Properties predicted by machine learning (not first-principles results).

AlMg3As3(201) surface [Cmce, orthorhombic] (from the bulk band edges) was studied in ML-HSE06, where its ionisation energy equals 4.7 eV. Within ML-HSE06, Be2GeSiAs4(010) surface [Pc, monoclinic] (from the bulk band edges) is found to have an ionisation energy of 5.3 eV. Within ML-HSE06, the (110) surface of BaGaAlS4 [P4/nbm] (from the bulk band edges) is found to have an ionisation energy of 4.8 eV. Within ML-HSE06, MoSrAsO6(2-1-12) surface [P312, trigonal] (from the bulk band edges) is found to have an ionisation energy of 6.1 eV. calcium silicon nitride(100) surface [I-42d, tetragonal] (from the bulk band edges) was studied in ML-r²SCAN, where its ionisation energy equals 5.0 eV. Within ML-r²SCAN, C6H13InO3(010) surface [P1, triclinic] (from the bulk band edges) is found to have an ionisation energy of 5.5 eV. The (100) surface of Be2Bi2O5 [P-1] (from the bulk band edges) was studied in ML-HSE06, where its ionisation energy equals 5.8 eV. Within ML-r²SCAN, MgSbF5(001) surface [C2/c, monoclinic] (from the bulk band edges) is found to have an ionisation energy of 7.6 eV. Within ML-r2SCAN+U, the (001) surface of Ba2BiCoO5 [P21/c] (from the bulk band edges) is found to have an ionisation energy of 4.4 eV. Al2Ca5S6(010) surface [Pbam, orthorhombic] (from the bulk band edges) was studied in ML-r2SCAN+rVV10, where its ionisation energy equals 2.6 eV. Na2K2Te3SeO10(001) surface [P-1, triclinic] (from the bulk band edges) was studied in ML-HSE06, where its ionisation energy equals 6.2 eV. copper cadmium germanium selenide(001) surface [I-42m, tetragonal] (from the bulk band edges) was studied in ML-r²SCAN, where its ionisation energy equals 4.8 eV.